Learned estimates of DFT results for possibly hypothetical materials (not first-principles results)

Calculations on glassy Ta0.48La0.45B0.07O1.98 with ML-DFT-r2SCAN (remark: a learned potential made the glass) yield a low-frequency dielectric constant of 20.1.

With ML-DFT-r2SCAN, we obtain for glassy Y0.8Zr0.2O1.6 (remark: a learned potential made the glass) a low-frequency dielectric constant of 19.6.

Calculations on glassy HfLaOxNy (Hf:La = 75:25, O:N = 66:34) with ML-DFT-r2SCAN (remark: a learned potential made the glass) yield a low-frequency dielectric constant of 23.8.

With ML-DFT-r2SCAN, we obtain for amorphous Te65Mg35 oxide (remark: a learned potential made the glass) a low-frequency dielectric constant of 15.5.

Calculations on amorphous Ta–Al–Y–O (16.7 at.% Ta, 14.3 at.% Al, 2.3 at.% Y and 66.7 at.% O) with ML-DFT-r2SCAN (remark: a learned potential made the glass) yield a low-frequency dielectric constant of 13.4.

With ML-DFT-r2SCAN, we obtain for glassy La0.53Ti0.26Sc0.21O1.63 (remark: a learned potential made the glass) a low-frequency dielectric constant of 23.9.

With ML-DFT-r2SCAN, we obtain for glassy SiBZrOxNy (Si:B:Zr = 56:32:12, O:N = 55:45) (remark: a learned potential made the glass) a low-frequency dielectric constant of 6.93.

With ML-DFT-r2SCAN, we obtain for amorphous La–Ti–O (26.4 at.% La, 11.3 at.% Ti and 62.3 at.% O) (remark: a learned potential made the glass) a low-frequency dielectric constant of 24.5.

Calculations on glassy Si–C (58 at.% Si and 42 at.% C, mass density 2.301 g cm⁻³) with ML-DFT-r2SCAN (remark: a learned potential made the glass) yield a low-frequency dielectric constant of 13.9.

Calculations on amorphous Si81Al19 oxynitride with 5% N with ML-DFT-r2SCAN (remark: a learned potential made the glass) yield a low-frequency dielectric constant of 4.46.

Calculations on amorphous Ca78La15Hf7 oxynitride with 18% N with ML-DFT-r2SCAN (remark: a learned potential made the glass) yield a low-frequency dielectric constant of 17.2.

With ML-DFT-r2SCAN, we obtain for glassy Hf0.47Al0.41Ti0.08Zr0.04O1.795 (remark: a learned potential made the glass) a low-frequency dielectric constant of 15.6.

Calculations on glassy Zn0.21Si0.79 with ML-DFT-r2SCAN (remark: a learned potential made the glass) yield a low-frequency dielectric constant of 15.6.

Calculations on glassy Al0.44Zn0.21Sn0.19Ge0.16O1.57 with ML-DFT-r2SCAN (remark: a learned potential made the glass) yield a low-frequency dielectric constant of 10.7.

Calculations on glassy Sn0.87Si0.1Al0.03O1.985 with ML-DFT-r2SCAN (remark: a learned potential made the glass) yield a low-frequency dielectric constant of 13.6.

Calculations on glassy La0.36Al0.36Si0.28O1.64 with ML-DFT-r2SCAN (remark: a learned potential made the glass) yield a low-frequency dielectric constant of 12.7.

With ML-DFT-r2SCAN, we obtain for glassy Zr0.61Ta0.29Pb0.1O2.045 (remark: a learned potential made the glass) a low-frequency dielectric constant of 22.5.

Calculations on amorphous Sn72Si14Al14 oxide with ML-DFT-r2SCAN (remark: a learned potential made the glass) yield a low-frequency dielectric constant of 12.4.

Calculations on amorphous In61Zn28Ti11 oxide with ML-DFT-r2SCAN (remark: a learned potential made the glass) yield a low-frequency dielectric constant of 16.9.

With ML-DFT-r2SCAN, we obtain for glassy In0.67Sn0.17W0.16O1.825 (remark: a learned potential made the glass) a low-frequency dielectric constant of 16.5.

Calculations on glassy Ge0.13Sb0.2Te0.28Se0.39 with ML-DFT-r2SCAN (remark: a learned potential made the glass) yield a low-frequency dielectric constant of 21.5.

Calculations on amorphous Hf87Lu13 oxynitride with 54% N with ML-DFT-r2SCAN (remark: a learned potential made the glass) yield a low-frequency dielectric constant of 24.4.

Calculations on glassy BKZrOxNy (B:K:Zr = 66:19:15, O:N = 81:19) with ML-DFT-r2SCAN (remark: a learned potential made the glass) yield a low-frequency dielectric constant of 7.16.

With ML-DFT-r2SCAN, we obtain for glassy Ge0.28Sb0.18Se0.17S0.37 (remark: a learned potential made the glass) a low-frequency dielectric constant of 16.2.